Surrogate-model predictions

Compound  Theory  Remark  Result
Pmmn Cu3Sn(100) on Pm-3m NbRh3(110)  ML-predicted r2SCAN+rVV10  -  separation work 3.4 J/m2
Pt(001) on CaWO4(112) (scheelite structure)  ML-predicted r2SCAN+rVV10  this method failed a lab check: a work of adhesion's change between two substrates  ideal work of separation (W_sep) 0.8 J/m2